Estimates, from a fitted model

Each compound, then its ML-estimated refractive index
Gd1.94Ho0.06O3, 1.99
NaLiSSe4, 2.51
Li2CaS2O8, 1.54
Ba2PtF6, 1.59
BBa2FN2, 1.90
Mn2Cu2Nb2O9 (No. 60), 2.43
FeSb(SeO3)3, 1.99
CsRbF2, 1.45
Rb2Zn2S3O12, 1.57
Li3Sr2NbN4, 2.36
(NCs4)2Cd2(SO4)3, 1.69
LuClMoO4, 1.89
CaH2CFO3 (No. 12), 1.55
K2Fe2H8Rh4Cl2O13, 2.07
Ag2Ni2(SO4)3 (No. 198), 1.73
Sc3Si2IO8, 1.90